Machine-learning estimates, not calculations

[estimated r2SCAN+rVV10] TiN(001) on top of KCl(001) (rock salt type) (remark: this method failed a lab check: a work of adhesion's change between two substrates): work of separation = 0.34 J/m²
[estimated r2SCAN+rVV10] tetragonal CrO2(101) on top of trigonal CaCd2As2(10-11) (remark: this method failed a lab check: work of separation): work of separation = 1.06 J/m²
[estimated r2SCAN+rVV10] monoclinic Nb6C5(110) on top of orthorhombic WTe2(001): work of separation = 1.3 J/m²
[estimated r2SCAN+rVV10] cubic Na(110) on top of tetragonal LaCuOSe(100) (remark: this method failed a lab check: work of separation): work of separation = 0.69 J/m²
[estimated r2SCAN+rVV10] cubic Li(110) on top of cubic Ba3SnO(110): work of separation = 0.68 J/m²
[estimated r2SCAN+rVV10] P21/m ZrTe3(001) on Fdd2 Ba3P4(100) (remark: this method failed a lab check: work of separation): work of separation = 0.65 J/m²
[estimated r2SCAN+rVV10] cubic Fe4N(110) on top of cubic NiSi2(110): work of separation = 3.67 J/m²
[estimated r2SCAN+rVV10] cubic FeNi3(110) on top of cubic ZnSe(110) (remark: this method failed a lab check: work of separation): work of separation = 1.61 J/m²